Neural-network predictions for known or invented materials (not calculations)

Au₃Ni₃Al₂F₅ (Pbam) by ML-r²SCAN+rVV10 -> formation energy -1.78 eV/atom
HfSb (P2₁3), (2 0 1)-oriented surface by ML-GGA-PBEsol -> work function 4.18 eV
Sr6ScIn2Bi3Te15 (Aea2), (100) surface, from the bulk band edges by ML-HSE -> ionization potential 5.15 eV
amorphous Nb₁₅.₄Ti₇.₇Si₄.₈Ba₄.₂O₆₇.₈ by ML-r²SCAN+rVV10 (remark: a learned potential made the glass) -> formation energy -3.06 eV/atom
amorphous Sn₂₀.₅Mg₇.₉Si₇.₆O₆₄ by ML-r²SCAN+rVV10 (remark: a learned potential made the glass) -> density 5.13 g/cm³
interface of Ge₀.₇₈₁₂₅Si₀.₂₁₈₇₅ with Si grown on Si₀.₂₅Ge₀.₇₅(001) by ML-HSE06+SOC (remark: this method failed a lab check) -> hole barrier from the first layer into the second 0.43 eV
InCsO₂ (I4̄2d) by ML-r²SCAN+rVV10 -> bulk modulus 54 GPa
P-6m2 ZrTe(10-11) on Fm-3m Th(100), fit 2 by ML-r²SCAN+rVV10 (remark: this method failed a lab check) -> work of separation 2.18 J/m²
amorphous silicon-selenium (36 at.% Si and 64 at.% Se) by an ML model of a learned potential -> density 3.00 g/cm³
BiMgZnInO6 (Pna21) by ML-r²SCAN -> electron effective mass 0.28 m_e
La2HfSnBiO7 (Amm2) by ML-r²SCAN -> estimated band gap 0.00 eV
BaNb4O5F (P4/mmm) by ML-HSE -> estimated band gap 0.00 eV
film of NiGa on c-BN(110) by ML-r²SCAN -> interface energy 3.67 J/m²
CrNa₂O₄ (P3) by ML-r²SCAN -> hole mass 15.9 m_e
amorphous Hf₂₅.₂Si₈.₉O₆₁.₃N₄.₆ by ML-r²SCAN+rVV10 (remark: a learned potential made the glass) -> formation energy -3.36 eV/atom
LiScO2 (P21/c), (121) surface by ML-r²SCAN -> surface energy 1.06 J/m2